ML estimates (not simulated directly).

Al3Si in Imm2, orthorhombic, (010) face
functional: ML-r2SCAN
surface energy: 0.89 J/m²

AgBi2Se3Cl in P21/m, Pb on Bi's site
functional: ML-HSE06
remark: further charges may be stable
(0/−) charge transition level above the VBM: 0.00 eV

GaAl3P4 in Pmn21, (010) surface
functional: ML-r2SCAN
ionization energy: 5.85 eV

In0.6875Al0.3125As/Al0.375Ga0.625As0.125Sb0.875 on InP(001)
functional: ML-HSE06 with spin–orbit coupling
remark: this method failed a lab check
conduction band offset of Al0.375Ga0.625As0.125Sb0.875 with respect to In0.6875Al0.3125As: 0.72 eV